Approximate values from a learned model for materials that may not exist (not first-principles results):

ML-r2SCAN+rVV10 gives a (101)-oriented barium thiosilicate surface (space group Pnma, no. 62) (from the bulk band edges) an ionization potential of 5.18 eV.
ML-DFT-HSE06 predicts that a (010)-oriented Hf2MgN4Sr surface (space group Aem2, no. 39) (from the bulk band edges) has an ionization potential of 3.75 eV.
ML-DFT-r2SCAN gives a (110)-oriented AsCaO5Sc surface (space group C2/c, no. 15) (from the bulk band edges) an ionization potential of 7.36 eV.
ML-DFT-r2SCAN gives the (001) surface of Ba4As2Se (space group Pnma) (from the bulk band edges) an ionization potential of 2.48 eV.
ML-DFT-HSE06 predicts that a (110)-oriented Br5Cs2OU surface (space group I4mm, no. 107) (from the bulk band edges) has an ionization potential of 6.97 eV.
ML-DFT-HSE06 predicts that a (100)-oriented Fe2RaS4 surface (space group I4/m, no. 87) (from the bulk band edges) has an ionization potential of 6.53 eV.
ML-r2SCAN+rVV10 predicts that the (001) surface of PtSO3 (space group P21/m) (from the bulk band edges) has an ionization potential of 6.11 eV.
ML-DFT-HSE06 gives a (001)-oriented O3Se2Zn5 surface (space group I-4m2, no. 119) (from the bulk band edges) an ionization potential of 6.05 eV.
ML-DFT-HSE06 gives a (130)-oriented aluminum titanate surface (space group Cmcm, no. 63) (from the bulk band edges) an ionization potential of 7.84 eV.
ML-DFT-HSE06 predicts that a (110)-oriented O8Po3Sr2 surface (space group C2/m, no. 12) (from the bulk band edges) has an ionization potential of 5.34 eV.
ML-DFT-HSE06 predicts that a (010)-oriented Ba7O15Ta3 surface (space group P1, no. 1) (from the bulk band edges) has an ionization potential of 4.62 eV.
ML-r2SCAN+rVV10 predicts that a (10-10)-oriented CsScTe2 surface (space group P63/mmc, no. 194) (from the bulk band edges) has an ionization potential of 3.86 eV.
ML-DFT-r2SCAN predicts that a (100)-oriented AsFMgRa surface (space group P4/nmm, no. 129) (from the bulk band edges) has an ionization potential of 3.87 eV.
ML-DFT-HSE06 gives a (01-12)-oriented Ba3O9Sm4 surface (space group R-3c, no. 167) (from the bulk band edges) (remark: 4f levels left out) an ionization potential of 4.65 eV.
ML-DFT-HSE06 gives the (113) surface of MgWO4 (space group P-42m) (from the bulk band edges) an ionization potential of 8.83 eV.
ML-DFT-r2SCAN gives a (01-1)-oriented barium titanium borate surface (space group P-1, no. 2) (from the bulk band edges) an ionization potential of 6.56 eV.
ML-r2SCAN+U gives a (001)-oriented Ni3O11Ta2Te surface (space group C2/m, no. 12) (from the bulk band edges) an ionization potential of 6.91 eV.
ML-DFT-HSE06 predicts that a (111)-oriented Ca3Mn8O16Sr surface (space group Pm, no. 6) (from the bulk band edges) has an ionization potential of 5.85 eV.
ML-DFT-r2SCAN predicts that a (11-2)-oriented AlO7PbPr3 surface (space group C2, no. 5) (from the bulk band edges) (remark: 4f levels left out) has an ionization potential of 5.53 eV.
ML-DFT-r2SCAN predicts that a (001)-oriented zinc silicate surface (space group Imma, no. 74) (from the bulk band edges) has an ionization potential of 6.95 eV.
ML-DFT-r2SCAN gives a (001)-oriented germania surface (space group P21, no. 4) (from the bulk band edges) an ionization potential of 9.98 eV.
ML-DFT-HSE06 predicts that a (101)-oriented BiCaLaO6Sr surface (space group P4/mmm, no. 123) (from the bulk band edges) has an ionization potential of 5.76 eV.
ML-DFT-HSE06 predicts that the (010) surface of Cs3AgP4F20 (space group C2/c) (from the bulk band edges) has an ionization potential of 7.36 eV.
ML-DFT-HSE06 gives a (121)-oriented AgClO4Pb4 surface (space group P4/n, no. 85) (from the bulk band edges) an ionization potential of 5.73 eV.
ML-DFT-r2SCAN gives a (110)-oriented Ga6In7O24Y3 surface (space group I4132, no. 214) (from the bulk band edges) an ionization potential of 6.82 eV.
ML-r2SCAN+U predicts that the (0001) surface of GeAlW2O8 (space group P-3m1) (from the bulk band edges) has an ionization potential of 6.14 eV.
ML-DFT-HSE06 gives the (10-1) surface of Na3MnF6 (space group P21/c) (from the bulk band edges) an ionization potential of 7.49 eV.
ML-DFT-HSE06 predicts that a (1-10)-oriented HfO12Pb2SnTi2 surface (space group P-1, no. 2) (from the bulk band edges) has an ionization potential of 8.20 eV.
ML-DFT-HSE06 predicts that a (100)-oriented Ba2MoNiO6 surface (space group Fm-3m, no. 225) (from the bulk band edges) has an ionization potential of 4.98 eV.
ML-DFT-r2SCAN gives the (100) surface of Y4Cu3MoO12 (space group P21/m) (from the bulk band edges) an ionization potential of 5.82 eV.
ML-DFT-r2SCAN gives a (110)-oriented BaO5Sr2Zr surface (space group P4/mmm, no. 123) (from the bulk band edges) an ionization potential of 4.35 eV.
ML-DFT-r2SCAN gives a (1-12)-oriented B3Ga9LaO24Y3 surface (space group P-1, no. 2) (from the bulk band edges) an ionization potential of 7.29 eV.